Si<sub>6</sub>Ce is known to have a room-temperature ML-estimated workfunction of 6.77 eV.